These calculated values have been blurred a little, so none is exact

Crystal, Symmetry, System, Method, Result
aluminum nitride, -, point defect Va_N, approximate HSE06 hybrid DFT, acceptor ionization energy (0/-1) 4.04 eV
α-quartz SiO2, P3221, C on O's site next to N on O's site, approximate HSE06 hybrid DFT, E(+1/0) - E_VBM 3.63 eV